# Values estimated by a neural network

[ML-r2SCAN+rVV10] TiAl(101) on PbO(001) (litharge structure) (remark: this method failed a lab check): interface separation energy = 0.65 J/m2
[ML-r2SCAN+rVV10] Ir(111) on MoB(110) (α-MoB structure) (remark: this method failed a lab check): interface separation energy = 4.55 J/m2
[ML-r2SCAN+rVV10] Pt(111) on Ca-ended CaZrO3(010) (orthorhombic perovskite structure) (remark: this method failed a lab check): interface separation energy = 1.33 J/m2
[ML-r2SCAN+rVV10] Cd(0001) on HfO2(101) (tetragonal zirconia structure) (remark: this method failed a lab check): interface separation energy = 0.51 J/m2
[ML-r2SCAN+rVV10] In(101)/WSi2(110) stack (remark: this method failed a lab check): interface separation energy = 1.82 J/m2
[ML-r2SCAN+rVV10] Os(0001)/HfSi2(111) stack (remark: this method failed a lab check): interface separation energy = 4.17 J/m2
[ML-r2SCAN+rVV10] La(111)/SrMoO4(001) stack (remark: this method failed a lab check): interface separation energy = 1.59 J/m2
[ML-r2SCAN+rVV10] Rh(111)/B-terminated ZrB2(0001) stack (remark: this method failed a lab check): interface separation energy = 5.37 J/m2
[ML-r2SCAN+rVV10] CoAl(110)/BaO-terminated BaZrO3(001) stack (remark: this method failed a lab check): interface separation energy = 0.85 J/m2
[ML-r2SCAN+rVV10] Tl(0001)/ReB2(10−10) stack (remark: this method failed a lab check): interface separation energy = 1.90 J/m2
[ML-r2SCAN+rVV10] Pb(111)/KCl(110) stack (remark: this method failed a lab check): interface separation energy = 0.24 J/m2
[ML-r2SCAN+rVV10] Ag(001)/MoC(10−10) stack (remark: this method failed a lab check): interface separation energy = 2.39 J/m2
[ML-r2SCAN+rVV10] La(001) on LiGaO2(100) (β-NaFeO2 structure) (remark: this method failed a lab check): interface separation energy = 2.80 J/m2
[ML-r2SCAN+rVV10] In(101)/TiAl-terminated Ti3AlC(001) stack (remark: this method failed a lab check): interface separation energy = 1.95 J/m2
[ML-r2SCAN+rVV10] Sn(100) on MgF2(110) (rutile structure) (remark: this method failed a lab check): interface separation energy = 0.37 J/m2
[ML-r2SCAN+rVV10] K(110) on C(0001) (graphite structure) (remark: this method failed a lab check): interface separation energy = 0.51 J/m2
[ML-r2SCAN+rVV10] Ni(111) on In2O3(110) (bixbyite structure) (remark: this method failed a lab check): interface separation energy = 1.96 J/m2
[ML-r2SCAN+rVV10] Y(0001)/WSi-terminated W5Si3(110) stack (remark: this method failed a lab check): interface separation energy = 3.57 J/m2
[ML-r2SCAN+rVV10] Sn(100)/Ta-terminated Ta2B(001) stack (remark: this method failed a lab check): interface separation energy = 3.18 J/m2
[ML-r2SCAN+rVV10] Ta(110)/BaO(001) stack (remark: this method failed a lab check): interface separation energy = 1.45 J/m2
[ML-r2SCAN+rVV10] Sn(100)/VSi-terminated V3Si(001) stack (remark: this method failed a lab check): interface separation energy = 2.53 J/m2
[ML-r2SCAN+rVV10] Be(0001) on Nb2O5(111) (B-type pentoxide structure) (remark: this method failed a lab check): interface separation energy = 1.08 J/m2
[ML-r2SCAN+rVV10] In(101)/Ti2N(110) stack (remark: this method failed a lab check): interface separation energy = 2.59 J/m2
[ML-r2SCAN+rVV10] Cu(001)/SrO(001) stack (remark: this method failed a lab check): interface separation energy = 0.91 J/m2
[ML-r2SCAN+rVV10] CuAu(101) on B-ended TiB2(0001) (aluminium diboride structure) (remark: this method failed a lab check): interface separation energy = 3.24 J/m2
[ML-r2SCAN+rVV10] Ca(001)/GaN(11−20) stack (remark: this method failed a lab check): interface separation energy = 1.78 J/m2
[ML-r2SCAN+rVV10] Ru(0001)/diamond-type C(111) stack (remark: this method failed a lab check): interface separation energy = 2.70 J/m2
[ML-r2SCAN+rVV10] CuPd(110)/IrO2(110) stack (remark: this method failed a lab check): interface separation energy = 2.25 J/m2
[ML-r2SCAN+rVV10] Sr(001)/ZrC(001) stack (remark: this method failed a lab check): interface separation energy = 1.09 J/m2
[ML-r2SCAN+rVV10] CuZn(110) on C-ended WC(0001) (tungsten carbide structure) (remark: this method failed a lab check): interface separation energy = 4.28 J/m2
[ML-r2SCAN+rVV10] Pt(001)/ε-TaN-type TaN(10−11) stack (remark: this method failed a lab check): interface separation energy = 4.25 J/m2
[ML-r2SCAN+rVV10] Cr(110)/TeO2(100) stack (remark: this method failed a lab check): interface separation energy = 3.42 J/m2